Rough figures, taken from calculations and perturbed at random

Compound & Symmetry & Case & Functional & Remark & Result \\
\hline
monoclinic HfO$_{2}$ & P2$_{1}$/c & Si–vacancy complex (Si$_{Hf}$–Vac$_{Hf}$) & approximate hybrid DFT (HSE06) & the host may rearrange around Si_Hf–v_Hf(0); Si_Hf–v_Hf can rearrange into a lower defect; the host may rearrange around v_Hf(0) & E$_{bind}$ (energy cost of separating the pair) for neutral pair from neutral constituents 0.99 eV \\
ordered Hf$_{0.5}$Zr$_{0.5}$O$_{2}$ & Pc & Ti–Y complex (Ti$_{Hf}$–Y$_{Hf}$), chemically ordered alloy & approximate hybrid DFT (HSE06) & - & E$_{bind}$ (energy cost of separating the pair) for neutral pair from neutral constituents 0.17 eV \\
hexagonal La2O3 & P-3m1 & N on O's site next to N on O's site & approximate hybrid DFT (HSE06) & the host may rearrange around N_O(+2); the host may rearrange around N_O(+1); a level of N_O–N_O may be missing & E$_{bind}$ (energy cost of separating the pair) for (N$_{O}$-N$_{O}$)$^{•••}$ from N$_{O}^{•}$ + N$_{O}^{••}$ 4.4 eV \\